Estimates, from a fitted model

For each compound: ML-estimated atomic volume [Å³ per atom]; ML-estimated enthalpy of formation [eV per atom]
Sn0.76Sb0.24Au | 22.5 -0.14
Ba3BeNd6O13 | 15.69 -3.5
Ag2S4B4Cl4O17 | 14.27 -1.6
I4/mmm Rb3PrF6 | 21.5 -3.5
P-1 Tl2NiCr2H4O10 | 11.48 -1.3
Y2SiS5 | 21.4 -1.8
P21/c CrPH2CO3F3 | 12.14 -1.9
MnH14C6S2Br2O4 | 11.82 -0.52